# Predictions of a model fitted to DFT for real and hypothetical materials

Calculations on Mg3S2Se (space group P-3m1) with ML-r2SCAN+rVV10 yield a vibrational contribution to the free energy at 200 K of 23.4 meV per atom. Calculations on Ti3Te2SeO12 (space group Cmcm) with ML-r2SCAN+U yield a vibrational contribution to the free energy at 200 K of 59.5 meV per atom. Calculations on RbAsF6 (space group R-3) with ML-r²SCAN yield a vibrational contribution to the free energy at 200 K of 37.2 meV per atom. With ML-r2SCAN+rVV10, we obtain for AgBSe2 (space group Pmn2_1) a vibrational contribution to the free energy at 200 K of 13.9 meV per atom. Calculations on BaAgScS3 (space group P2_1/m) with ML-r²SCAN yield a vibrational contribution to the free energy at 200 K of 6.2 meV per atom. Calculations on BaIr2O6 (space group P-31m) with ML-r²SCAN yield a vibrational contribution to the free energy at 200 K of 50.3 meV per atom. With ML-r²SCAN, we obtain for Ta31Ti4Pd3Au3 (space group P6/mmm) a vibrational contribution to the free energy at 200 K of -1.8 meV per atom. Calculations on CaBi2As2 (space group R-3m) with ML-r2SCAN+rVV10 yield a vibrational contribution to the free energy at 200 K of -17.1 meV per atom.